Machine-learning estimates, not calculations

* InGaZnO4 (space group P2/m), B_Ga-Hf_In pair, an ordered alloy: ML-HSE06 binding energy (positive if they attract) (between neutral defects) 0.11 eV
* h-BN (space group P63/mmc), N on B's site next to Ti on B's site: ML-HSE06 binding energy of the complex formed via N_B(0) + Ti_B(0) → N_B–Ti_B(0) 1.22 eV